Estimates, from a fitted model

Columns: ML-estimated band gap E_g [eV]; ML-estimated volume per atom [Å³]; ML-estimated volume modulus [GPa]; ML-estimated high-frequency dielectric constant
K2CdBr4, 4.26 33.9 15 2.85
BaZrS₀.₅Se₂.₅, 1.33 27.3 60 8.5
CdSc₆Ce₂S₁₃, 1.50 21.6 79 6.8
Al₀.₉₆B₀.₀₄HO₂, 7.64 7.63 130 2.77
Pb₃RbCO₄F₃, 3.92 16.79 40 3.57
Mn₃S₈Ta₂, 1.25 19.28 48 9.9
Bi₄Fe₂SrSe₈S, 0.42 25.8 41 14.4
Rb₀.₂Au₀.₈Cl₃ (P2₁/c, #14), 2.03 27.5 12 4.00
HoY₂BrO₄ (P4/mmm, #123), 5.18 16.71 90 3.76
Ru2ZnO4.2Se1.8, 0.89 12.71 150 10.7
P63/mmc Mn2SbTe2, 0.85 25.8 32 13.5
K₀.₉₉₂In₀.₀₄₃₈Lu₁.₀₅₂₂Gd₀.₀₃S₂ (R3̄m, #166), 3.80 24.8 50 4.62
Cs₂.₁Rb₀.₉Mg₂Cl₇, 7.51 28.7 23 2.63
Cu₂CdSn₀.₇₆Ge₀.₂₄S₄, 1.50 20.9 69 7.3
Ba0.95Sr0.05AlBO3F2, 7.57 12.09 73 2.62
PPbTe₁.₈Se₁.₂, 1.02 29.2 31 12.8